Surrogate-model predictions for materials that may not exist (not calculations)

When Al$_{4}$C$_{3}$(0001) with a Rh(100) overlayer is calculated with ML-r2SCAN+rVV10 with HSE06 band edges (remark: this method failed a lab check), the φ$_{Bn}$ is 0.90 eV.
We ran an ML model of a dielectric-dependent hybrid + spin-orbit coupling on La0.5Y0.5ScO3/CaZr0.75Ti0.25O3 on NdScO3(001) (remark: this method failed a lab check) and found that its hole barrier from the first layer into the second layer is 0.33 eV.
We ran ML-r2SCAN on ZrGa$_{2}$/BAs(001) and found that its interfacial energy is 0.86 J m-2.
When a-S-Hf (9 at.% Hf, balance S) is calculated with ML-r2SCAN+rVV10 (remark: a learned potential made the glass), the mass density ρ$_{m}$ is 2.60 g/cm^3.
We ran ML-r2SCAN+rVV10 with HSE06 band edges on the 1L-Bi$_{2}$Te$_{3}$/Y(10-10) interface (remark: this method failed a lab check) and found that its φ$_{Bn}$ is -0.54 eV.
We ran ML-r2SCAN+rVV10 with HSE06 band edges on tetragonal Nd$_{2}$O$_{2}$S(103) with a Ti(10-11) overlayer (remark: this method failed a lab check; 4f levels left out) and found that its φ$_{Bn}$ is 0.53 eV.
When HfAl4C4 in P63mc is calculated with ML-HSE06, the predicted bandgap is 0.30 eV.
We ran ML-r2SCAN on SrCaMgZn(100) surface in No. 216 and found that its surface energy per unit area is 0.70 J m-2.
We ran ML-r2SCAN on Ag3In on InAlAs2(001) and found that its interfacial energy is 0.65 J m-2.
When Ca$_{12}$RuV$_{7}$O$_{32}$ in No. 1 is calculated with ML-r2SCAN, the valence-band hole effective mass is 25.4 m_0.
We ran ML-r2SCAN+rVV10 on a-S-Ga-Si (27 at.% Ga and 14 at.% Si, balance S) (remark: a learned potential made the glass) and found that its mass density ρ$_{m}$ is 2.91 g/cm^3.
When a substitutional silicon impurity at the germanium site (Si$_\text{Ge}$) in germanium disulfide in No. 14 is calculated with ML-r2SCAN+rVV10 with HSE06 band edges (remark: further charges may be stable), the acceptor ionization energy (0/1-) is 3.38 eV.
When LiF(100) with a TaN(10-11) (P-62m) overlayer is calculated with ML-r2SCAN+rVV10 with HSE06 band edges (remark: this method failed a lab check), the φ$_{Bn}$ is 5.12 eV.
We ran ML-r2SCAN on Pt5CuAl6 in Immm and found that its bulk modulus B is 191 GPa.
When BaY6Si3B6O24F2 in P3m1 is calculated with ML-r2SCAN (remark: without LO-TO splitting), the ω$_{max}$(Γ) is 1237 cm⁻¹.
We ran ML-r2SCAN+rVV10 on PdSiSe(001) surface in No. 129 and found that its workfunction is 5.30 eV.
When Ni4AgTa3Te4 in P2/m is calculated with ML-r2SCAN+rVV10, the formation energy is -0.31 eV atom⁻¹.
When amorphous Ni46W32B22 is calculated with ML-r2SCAN (remark: a learned potential made the glass), the E$_{form}$ is 0.03 eV atom⁻¹.
We ran ML-r2SCAN with HSE06 band edges on ScSn$_{2}$/InGaAs$_{2}$(110) (remark: this method failed a lab check) and found that its φ$_{Bn}$ is -0.26 eV.
We ran an ML model of a learned potential on a-Sb-Se-Te (32 at.% Se and 9 at.% Te, balance Sb) and found that its ρ$_{mass}$ is 5.75 g/cm^3.
We ran ML-r2SCAN+U on CdLaMoF6 in P-31c (remark: without LO-TO splitting) and found that its ω$_{max}$(Γ) is 469 cm⁻¹.
When Ru(CO)$_{3}$(BF$_{4}$)$_{2}$·3H$_{2}$O in No. 148 is calculated with ML-r2SCAN and r2SCAN+rVV10, the electronic contribution to the dielectric constant is 2.21.
We ran ML-r2SCAN with HSE06 band edges on a substitutional tantalum impurity at the niobium site (Ta$_\text{Nb}$) in Cu$_{3}$NbSe$_{2}$S$_{2}$ in No. 35 (remark: further charges may be stable) and found that its acceptor ionization energy (0/1-) is 2.11 eV.
When KRhSb in No. 129 is calculated with ML-r2SCAN, the ħω_p is 2.94 eV.